ML-r2SCAN+rVV10 gives NbTe<sub>2</sub>(20-1) [C2/m] on a ZnSnO<sub>3</sub>(11-20) [R3c] substrate (remark: this method failed a lab check) a work of separation of 0.4 J/m².
ML-r2SCAN+rVV10 predicts that HfB<sub>2</sub>(0001) [P6/mmm] on a GeO<sub>2</sub>(100) [P4<sub>2</sub>/mnm] substrate (remark: this method failed a lab check) has a work of separation of 4.6 J/m².
ML-r2SCAN+rVV10 gives Fm-3m CaF2(110) on Pm-3m SrTiO3(100) (remark: this method failed a lab check) a work of separation of 1.1 J/m².
ML-r2SCAN+rVV10 gives BaTe(100) [Fm-3m] on a Cs<sub>2</sub>Se<sub>3</sub>(110) [Cmc2<sub>1</sub>] substrate (remark: this method failed a lab check) a work of separation of 0.3 J/m².
ML-r2SCAN+rVV10 predicts that MgIn<sub>2</sub>S<sub>4</sub>(100) [Fd-3m] on a RbI(110) [Fm-3m] substrate (remark: this method failed a lab check) has a work of separation of 0.4 J/m².
ML-r2SCAN+rVV10 predicts that RuSi(100) [P2<sub>1</sub>3] on a Cu<sub>2</sub>MgSiSe<sub>4</sub>(110) [Pmn2<sub>1</sub>] substrate (remark: this method failed a lab check) has a work of separation of 1.3 J/m².
ML-r2SCAN+rVV10 gives Cmcm ZrSi2(010) on P-4m2 Si3Ge(112) [diamond structure (110)], fit 3 (remark: this method failed a lab check) a work of separation of 2.8 J/m².
ML-r2SCAN+rVV10 gives P4/nmm PrSF(001) on Pm-3m BaSnO3(110) (remark: this method failed a lab check) a work of separation of 1.2 J/m².
ML-r2SCAN+rVV10 predicts that Fm-3m La(100) on I4/mmm Bi2O2Se(101) (remark: this method failed a lab check) has a work of separation of 2.7 J/m².
ML-r2SCAN+rVV10 gives NdZn(110) [Pm-3m] on a HoNiSb(110) [F-43m] substrate (remark: this method failed a lab check) a work of separation of 2.1 J/m².
ML-r2SCAN+rVV10 predicts that CdS(100) [F-43m] on a NbIr(110) [P4/mmm] substrate (remark: this method failed a lab check) has a work of separation of 2.9 J/m².
ML-r2SCAN+rVV10 gives Sb(0001) [R-3m] on a SrRuO<sub>3</sub>(100) [Pnma] substrate (remark: this method failed a lab check) a work of separation of 0.8 J/m².
ML-r2SCAN+rVV10 predicts that P6/mmm VB2(10-11) on Pnma GdGaO3(110) (remark: this method failed a lab check) has a work of separation of 1.4 J/m².
ML-r2SCAN+rVV10 gives P63/mmc Mo2GaC(10-10) on Im-3m Na(110) (remark: this method failed a lab check) a work of separation of 1.1 J/m².
ML-r2SCAN+rVV10 predicts that F-43m CdSe(110) on Pnma LaRhO3(001) (remark: this method failed a lab check) has a work of separation of 1.3 J/m².
ML-r2SCAN+rVV10 predicts that FePt(101) [P4/mmm] on a SrS(100) [Fm-3m] substrate (remark: this method failed a lab check) has a work of separation of 1.1 J/m².